## melt-quenched amorphous Fe50B20Si19P11
ML-DFT (r2SCAN) results
remark: a learned potential made the glass; the modulus is about 15% above a fully relaxed glass's
tensile modulus: 181 GPa

## C12H14ClN5O4 (#2)
ML-r²SCAN+rVV10 results
average electron effective mass: 8.4 m_e

## CaLaGe3Pd2 (R-3m)
ML-DFT (r2SCAN) results
predicted E_g: 0.00 eV

## bilayer of Nb3WSe8
ML-r²SCAN+rVV10 results
remark: this method failed a lab check
separation work: 0.371 J m⁻²